formula	space group	case	theory	remark	result
tetragonal Cd3BeTe4	I-42m, tetragonal	V(Te)× defect, Te-rich	ML-r2SCAN	-	formation energy E_f 2.6 eV
tetragonal LaPdZnGe2	I-4m2, tetragonal	-	ML-r2SCAN	-	ΔEf -0.8 eV per atom
antimony-phosphorus-tellurium glass (15 at.% Sb, 58 at.% P and 27 at.% Te)	-	-	ML-r2SCAN+D3	a learned potential made the glass	estimated band gap excluding tail states 1.0 eV
amorphous Te43S57	-	-	ML-r2SCAN+rVV10	a learned potential made the glass	elastic modulus 15 GPa